Estimates, from a fitted model

For each compound: ML-estimated band gap [eV]; ML-estimated atomic volume [Å³]
Ga$_{1.13}$Sb$_{0.87}$Se$_{0.06}$ | 0.66 27.1
Tl$_{0.85}$Al$_{0.15}$BS$_{2}$ | 2.48 20.6
Ag$_{3}$Te$_{4}$V | 0.61 30.1
Li3MgGa3Te7 | 2.05 29.2
Ga$_{2}$Bi$_{3}$Te$_{7}$I | 0.59 32.9
Cu$_{2}$O$_{0.9}$N$_{0.1}$ (Pn$\bar{3}$m, #224) | 2.29 13.02
Pb$_{0.73}$Ag$_{0.27}$Se | 0.28 26.7
La$_{2}$Na$_{0.95}$K$_{0.05}$OsO$_{6}$ | 1.39 13.41
CrBi2Cl2O11 | 2.95 14.81
Ba$_{0.4}$Sr$_{1.6}$CaAl$_{2}$As$_{4}$ | 1.25 25.7
KFe$_{0.8}$Bi$_{0.2}$SiO$_{4}$ | 2.42 14.65
La3.92Tb0.08Co4Br5 | 0.64 25.8
Cu2V2O3.5S3.5 | 1.03 15.42
MgTl$_{2}$S$_{2}$ | 2.03 25.2
HoFe₀.₂Cr₀.₈O₃ | 2.36 11.07
Sr$_{2}$CePtO$_{6}$ (Fm$\bar{3}$m, #225) | 2.12 13.83
TlAuCl$_{3}$ | 1.95 27.7
K3La3P4S16 | 3.45 25.3
Ga$_{0.92}$In$_{0.08}$As | 1.29 23.0
Rb$_{2.7}$K$_{0.3}$In$_{2}$I$_{9}$ | 2.39 44.8
SrMg$_{2}$P$_{2}$ (P$\bar{3}$m1, #164) | 2.09 23.2
BaZrV$_{4}$Pb$_{3}$O$_{16}$ | 2.63 15.05
Er$_{2}$S$_{2}$O$_{7}$ | 6.35 13.07
CuBiO$_{2}$ (R$\bar{3}$m, #166) | 1.75 16.29
K$_{3}$Si$_{3}$Se$_{8}$Ag | 2.46 28.1
Pb0.98Sn0.02Se | 0.18 28.7
ZnTe$_{0.75}$O$_{0.25}$ | 1.41 23.2
Zn$_{0.19}$In$_{1.81}$O$_{3}$ | 3.56 12.78
La$_{3}$O$_{4}$ | 4.65 16.88
Nd(AsS2)3 | 1.74 22.5
K$_{4}$Cd$_{5}$Te$_{7}$ | 2.18 34.8
Ba$_{0.6}$Pb$_{0.4}$S | 2.01 29.9